Estimates for ideal, clean interfaces

Formula	Theory	Remark	Work of separation [J/m²]
Fm-3m TbAs(100) on Im-3m V(110)	surrogate r2SCAN+rVV10	-	2.62
rhombohedral B13C2 (0001) on rhombohedral KLaTe2 (0001)	surrogate r2SCAN+rVV10	this method failed a lab check: work of separation	0.4
cubic ScRh3 (110) on cubic potassium (110)	surrogate r2SCAN+rVV10	-	1.28
orthorhombic Ru5Si3 (010) on cubic palladium (100)	surrogate r2SCAN+rVV10	-	4.06
orthorhombic Y3Ge5 (010) on orthorhombic strontium zinc oxide (001)	surrogate r2SCAN+rVV10	this method failed a lab check: work of separation	1.58
tetragonal tantalum dioxide (100) on tetragonal iron platinum (001)	surrogate r2SCAN+rVV10	-	2.97
cubic calcium oxide (100) on monoclinic magnesium tungstate (110)	surrogate r2SCAN+rVV10	-	0.78
rhodium (111) deposited on N-terminated tantalum nitride (0001) (tungsten carbide type)	surrogate r2SCAN+rVV10	this method has passed no lab check, and failed one on pairs that react	3.08